Estimates for ideal, clean interfaces

Task: estimate the ML-estimated r2SCAN+rVV10 result for Pm-3m HoHg(100) on P-3m1 HfS2(0001) (remark: this method failed a lab check: work of separation).
Answer: separation work 2.16 J/m2

Task: estimate the ML-estimated r2SCAN+rVV10 result for CsCuO(010)/Si<sub>2</sub>N<sub>2</sub>O(010).
Answer: separation work 0.76 J/m2

Q: What does ML-estimated r2SCAN+rVV10 give for Sr(111) on NbSi2(0001) (C40 structure) (remark: this method has passed no lab check, and failed one on pairs that react)?
A: The ideal work of separation (W<sub>sep</sub>) is 1.86 J/m2.

Q: What does ML-estimated r2SCAN+rVV10 give for Fm-3m ThSe(100) on Pm-3m LuMg(100)?
A: The separation work is 1.53 J/m2.

Q: What does ML-estimated r2SCAN+rVV10 give for AgMg(110) on Ta<sub>2</sub>B(101) (remark: this method has passed no lab check, and failed one on pairs that react)?
A: The ideal work of separation (W<sub>sep</sub>) is 2.8 J/m2.

Task: estimate the ML-estimated r2SCAN+rVV10 result for Pd<sub>2</sub>Si(0001)/Nb(100).
Answer: separation work 4.28 J/m2

Task: estimate the ML-estimated r2SCAN+rVV10 result for Cmcm InVO4(011) on P4/nmm BiOBr(001).
Answer: separation work 0.31 J/m2

Q: What does ML-estimated r2SCAN+rVV10 give for YSi(111)/UO<sub>3</sub>(110) (remark: this method failed a lab check: work of separation)?
A: The separation work is 2.22 J/m2.

Task: estimate the ML-estimated r2SCAN+rVV10 result for BiInO<sub>3</sub>(100)/ZnGa<sub>2</sub>O<sub>4</sub>(110).
Answer: separation work 2.44 J/m2

Q: What does ML-estimated r2SCAN+rVV10 give for Pm-3m SrTl(110) on P42/mnm MoO2(101)?
A: The separation work is 1.69 J/m2.

Q: What does ML-estimated r2SCAN+rVV10 give for Mo<sub>3</sub>Si(110)/trigonal SiO<sub>2</sub>(01-11) (remark: this method failed a lab check: work of separation)?
A: The separation work is 2.62 J/m2.

Task: estimate the ML-estimated r2SCAN+rVV10 result for LiCl(100)/InNbO<sub>4</sub>(110).
Answer: separation work 0.45 J/m2

Q: What does ML-estimated r2SCAN+rVV10 give for TaB<sub>2</sub>(10-12)/Ta<sub>3</sub>Al<sub>2</sub>C(100)?
A: The separation work is 4.35 J/m2.

Task: estimate the ML-estimated r2SCAN+rVV10 result for La<sub>2</sub>BiO<sub>2</sub>(101)/hexagonal GaN(11-20) (remark: this method failed a lab check: work of separation).
Answer: separation work 1.41 J/m2

Task: estimate the ML-estimated r2SCAN+rVV10 result for BaSnO<sub>3</sub>(100)/SrAs(10-10).
Answer: separation work 2.02 J/m2

Q: What does ML-estimated r2SCAN+rVV10 give for β-W(110)/ScF<sub>3</sub>(110) (remark: this method failed a lab check: work of separation)?
A: The separation work is 1.03 J/m2.

Q: What does ML-estimated r2SCAN+rVV10 give for Fm-3m AgBr(110) on I-4 ZnAl2Te4(100)?
A: The separation work is 0.42 J/m2.

Q: What does ML-estimated r2SCAN+rVV10 give for Y<sub>2</sub>BiO<sub>2</sub>(001)/HfTe<sub>3</sub>(001)?
A: The separation work is 2.16 J/m2.

Q: What does ML-estimated r2SCAN+rVV10 give for hexagonal Co(0001)/Na(111)?
A: The separation work is 1.47 J/m2.

Task: estimate the ML-estimated r2SCAN+rVV10 result for Ta(111)/MgI<sub>2</sub>(0001) (remark: this method failed a lab check: work of separation).
Answer: separation work 0.47 J/m2

Q: What does ML-estimated r2SCAN+rVV10 give for RuO<sub>2</sub>(100)/Nb<sub>3</sub>B<sub>4</sub>(001)?
A: The separation work is 4.81 J/m2.

Task: estimate the ML-estimated r2SCAN+rVV10 result for F-43m ScAuSn(110) on F-43m ZrCoBi(110).
Answer: separation work 3.4 J/m2

Q: What does ML-estimated r2SCAN+rVV10 give for I4/mcm Co2B(101) on P4/mmm TiAl(110)?
A: The separation work is 4.46 J/m2.

Task: estimate the ML-estimated r2SCAN+rVV10 result for R-3c LaCuO3(10-14) on Fm-3m CoSi2(110).
Answer: separation work 4.01 J/m2